Approximate values from a learned model for materials that may not exist (not calculations)

InAsO4 (P21/c) / ML-r²SCAN, quasi-harmonic to first order / mean linear thermal expansion at 300 K by r2SCAN 5.0 10⁻⁶/K
CaZrGaAg2 (R3m, no. 160) / ML-r²SCAN, quasi-harmonic to first order / mean linear thermal expansion at 300 K by r2SCAN 14.3 10⁻⁶/K
ordered CuGa0.5Al0.5S2 (I-4, no. 82) / ML-DFT-r2SCAN / mean linear thermal expansion at 300 K 8.8 ppm/K
CaSn2F9 (P1) / ML-DFT-r2SCAN / mean linear thermal expansion at 300 K 23.3 ppm/K
Hf2GaC (P63/mmc, no. 194) / ML-r²SCAN, quasi-harmonic to first order / mean linear thermal expansion at 300 K by r2SCAN 6.9 10⁻⁶/K
FeCuC (P3m1, no. 156) / ML-r²SCAN, quasi-harmonic to first order / mean linear thermal expansion at 300 K by r2SCAN 10.6 10⁻⁶/K
Cu3InSe4 (I-42m, no. 121) / ML-DFT-r2SCAN / mean linear thermal expansion at 300 K 9.1 ppm/K
Y4Pd5Pt (C2/m, no. 12) / ML-DFT-r2SCAN / mean linear thermal expansion at 300 K 12.0 ppm/K
CrPdPt6 (P4/mmm) / ML-r²SCAN, quasi-harmonic to first order / mean linear thermal expansion at 300 K by r2SCAN 9.6 10⁻⁶/K
Lu2MoO6 (P-3) / ML-r²SCAN, quasi-harmonic to first order / mean linear thermal expansion at 300 K by r2SCAN 10.1 10⁻⁶/K
Hf2Se (P63/mmc, no. 194) / ML-r²SCAN, quasi-harmonic to first order / mean linear thermal expansion at 300 K by r2SCAN 7.4 10⁻⁶/K
Fe5Co2 (R-3m) / ML-r²SCAN, quasi-harmonic to first order / mean linear thermal expansion at 300 K by r2SCAN 9.0 10⁻⁶/K
HoHf6S8 (Fm-3m, no. 225) / ML-r²SCAN, quasi-harmonic to first order / mean linear thermal expansion at 300 K by r2SCAN 9.7 10⁻⁶/K
K2NaLi9S6 (P-3m1) / ML-DFT-r2SCAN / mean linear thermal expansion at 300 K 25.5 ppm/K
Ba2Si2NiPt (Pmn21, no. 31) / ML-r²SCAN, quasi-harmonic to first order / mean linear thermal expansion at 300 K by r2SCAN 11.9 10⁻⁶/K
LaFeTeO6 (P6322) / ML-r²SCAN, quasi-harmonic to first order / mean linear thermal expansion at 300 K by r2SCAN 4.7 10⁻⁶/K
Sn2Sb3Se7 (Fm-3m, no. 225) / ML-r²SCAN+rVV10 / mean linear thermal expansion at 300 K 19.5 ppm/K
AlSb (P63mc, no. 186) / ML-r²SCAN+rVV10 / mean linear thermal expansion at 300 K 4.6 ppm/K
MgBe2P2 (P-3m1, no. 164) / ML-r²SCAN, quasi-harmonic to first order / mean linear thermal expansion at 300 K by r2SCAN 12.5 10⁻⁶/K
LuCo5B2 (Immm, no. 71) / ML-r²SCAN, quasi-harmonic to first order / mean linear thermal expansion at 300 K by r2SCAN 9.9 10⁻⁶/K
Hf6Ti4AlBN4 (P-1, no. 2) / ML-r²SCAN, quasi-harmonic to first order / mean linear thermal expansion at 300 K by r2SCAN 6.6 10⁻⁶/K
BS (P3m1, no. 156) / ML-DFT-r2SCAN / mean linear thermal expansion at 300 K 7.1 ppm/K
Hf3Ta8Ti9N13 (P4mm) / ML-r²SCAN, quasi-harmonic to first order / mean linear thermal expansion at 300 K by r2SCAN 6.0 10⁻⁶/K
Y2FeC4 (Ibam, no. 72) / ML-r²SCAN, quasi-harmonic to first order / mean linear thermal expansion at 300 K by r2SCAN 7.0 10⁻⁶/K
ordered TiGe1.5Si0.5 (Pmma, no. 51) / ML-DFT-r2SCAN / mean linear thermal expansion at 300 K 11.1 ppm/K
TaWSe (P4/nmm, no. 129) / ML-r²SCAN, quasi-harmonic to first order / mean linear thermal expansion at 300 K by r2SCAN 9.8 10⁻⁶/K
MnNi3Pt4 (I4/mmm) / ML-DFT-r2SCAN / mean linear thermal expansion at 300 K 10.6 ppm/K
AgB2 (P6/mmm) / ML-DFT-r2SCAN / mean linear thermal expansion at 300 K 11.3 ppm/K
Au5Al6 (I4, no. 79) / ML-r²SCAN, quasi-harmonic to first order / mean linear thermal expansion at 300 K by r2SCAN 13.5 10⁻⁶/K
Rh3In7 (Im-3m) / ML-DFT-r2SCAN / mean linear thermal expansion at 300 K 12.4 ppm/K
CsBa3B8Ir8 (P4/nmm, no. 129) / ML-r²SCAN, quasi-harmonic to first order / mean linear thermal expansion at 300 K by r2SCAN 9.6 10⁻⁶/K
Zr8Ti3C8Se3 (Cmcm) / ML-r²SCAN, quasi-harmonic to first order / mean linear thermal expansion at 300 K by r2SCAN 6.9 10⁻⁶/K